# Values estimated by a neural network for materials that may not exist (not first-principles results)

[ML-DFT (r2SCAN)] Zr2Al2CuPt6 (space group P4): transverse sound speed = 2.34 km/s
[ML-DFT (r2SCAN)] Li2Te2O7 (space group R-3m): total infrared intensity = 7927 km/mol
[ML-DFT (r2SCAN)] Ni3Cu4 (space group Cm): cohesive energy = 4.18 eV/atom
[ML-r2SCAN+rVV10] Mo(110)/Mo5Si3(101) (W5Si3 type) (remark: this method failed a lab check): contact angle = 66 degrees